Machine-learned estimates follow: all values approximate what the named method would give, and none is a calculation or measurement. Some random noise has been added.

Entry for the C_N substitutional defect as a nearest neighbour of Sb on the Ga sublattice in GaN (P63mc): ML-predicted HSE06 complex binding energy (sum of the two neutral formation energies minus that of the neutral pair) = about 3.5 eV.
The ML-predicted HSE06 functional places the defect-pair binding energy for the nearest-neighbour configuration of Fe substituting for Hf and Sn substituting for Hf in polar orthorhombic HfO2 (remark: all defects neutral) at 0.67 eV.
We consider GeO2 (P42/mnm) containing F occupying one O site and Ba substituting for Ge as nearest neighbours, for which the ML-predicted HSE06 binding energy (separated minus paired, all defects neutral) is 4.13 eV.
In ML-predicted HSE06, the pairwise binding energy associated with a single Ru atom replacing Zn with the F_Se substitutional defect as its nearest neighbour in ZnSe (F-43m) (remark: all defects neutral) is 0.63 eV.
Result for Pd substituting for Mo with an adsorbed Nb atom as its nearest neighbour in monolayer MoSe2, ML-predicted HSE06 level, binding energy (drop in energy from two distant neutral defects to one neutral pair): about 4.90 eV.
For a system consisting of the As-on-O substitution immediately neighbouring Ge on the Hf sublattice in hafnon, HfSiO4, the ML-predicted HSE06 neutral-pair binding energy is 2.5 eV.
System: substitutional Be on the Ga site directly beside an extra Ta atom between lattice sites in zinc-blende GaP; functional: ML-predicted HSE06; association energy (energy released on pairing, with all species neutral): 2.2 eV.
[ML-predicted HSE06] The binding energy for the first-neighbour pair formed by a single Zn interstitial and the Mo interstitial in zircon, ZrSiO4 (remark: all defects neutral) is 0.2 eV.
As for a pair of adjacent defects in monolayer WS2 comprising a single P atom replacing W and an added Na atom on top of the layer, the binding energy (energy released when two neutral defects form a neutral pair) with ML-predicted HSE06 comes out at 2.60 eV.
